Approximate values: calculated results with some random noise added.

The table lists the approximate r2SCAN 3D migration energy barrier E_m for As migration by the vacancy mechanism in CdTe (F-43m, zinc-blende, on Te's site, paired with a vacancy of Te, charge +1) as 1.41 eV.
For a system consisting of Zr migration by the interstitial mechanism in Al2O3 (R-3c, corundum, charge +4) (remark: 2 of the search's elastic bands or relaxations gave no result, which could hide a lower path), the approximate HSE06 3D migration energy barrier E_m is about 4.33 eV.
We report the approximate r2SCAN 3D migration energy barrier E_m for vacancy-assisted diffusion of substitutional Mn on Zr sites in rock-salt ZrN (remark: The lowest form has the vacancy as far from the guest as the definition allows, so they may repel, and be kept together only by the definition) as 3.5 eV.
Approximate r2SCAN | diffusion of interstitial B in AlN (singly negative, unpaired electrons: 2) (remark: If the spin changes on the way, to 0 unpaired electrons, the barrier in r2SCAN could be as low as 0.70 eV; In HSE06 the form with 0 unpaired electrons is 0.08 eV lower, and its own barrier is 0.64 eV) | 2D migration barrier in the (0 0 1) plane | 2.06 eV
Within approximate r2SCAN, the 3D migration energy barrier E_m for diffusion of interstitial F in bixbyite Y2O3 (singly negative) comes to about 1.6 eV.
Entry for Ru migration by the interstitial mechanism in MoS2 (P63/mmc, bulk 2H, charge 0) (remark: At the highest saddle the closed shell isn't the lowest electronic state; If the spin changes on the way, to 2 unpaired electrons, the barrier in r2SCAN could be as low as 0.87 eV; If the spin changes on the way, to 2 unpaired electrons, the barrier in HSE06 could be as low as 0.78 eV): approximate r2SCAN 2D migration barrier in the (0 0 1) plane = about 1.32 eV.
Going by approximate r2SCAN, the 3D migration energy barrier E_m for diffusion of interstitial Br in bixbyite Sc2O3 (singly positive) should be about 1.47 eV.
Within the approximate r2SCAN approximation, the 3D migration energy barrier E_m for Mg migration by the interstitial mechanism in GaAs (F-43m, zinc-blende, charge +2) takes the value 0.9 eV.
In approximate HSE06, the 2D migration barrier in the (0 0 1) plane associated with diffusion of interstitial P in hexagonal La2O3 (net charge +5) (remark: The lowest form's or the saddle's largest moves, in the smaller cell and then in HSE06, add up to over 0.8 Å, so HSE06's value is less sure) is about 2.68 eV.
Method: approximate HSE06; property: 2D migration barrier in the (0 0 1) plane; structure: vacancy-assisted diffusion of substitutional N on O sites in rhombohedral LiTaO3 (singly positive); value: 1.6 eV.
As for diffusion of interstitial C in Cu, the 3D migration energy barrier E_m with approximate r2SCAN comes out at 1.1 eV.
Our approximate HSE06 estimate of the 3D migration energy barrier E_m for diffusion of interstitial Mg in CdTe (doubly positive) is about 0.56 eV.
Our approximate HSE06 estimate of the 3D migration energy barrier E_m for diffusion of interstitial Mn in AlAs (doubly positive, unpaired electrons: 5) is about 1.00 eV.
For a system consisting of diffusion of interstitial Au in rhombohedral YOF (singly positive), the approximate r2SCAN 2D migration barrier in the (0 0 1) plane is about 2.3 eV.
For diffusion of interstitial Ca in hexagonal La2O3 (doubly positive), the approximate r2SCAN 2D migration barrier in the (0 0 1) plane is about 1.3 eV.
Approximate r2SCAN puts the 3D migration energy barrier E_m for Cl migration by the interstitial mechanism in C (Fd-3m, diamond-cubic, charge +1) at 0.87 eV.
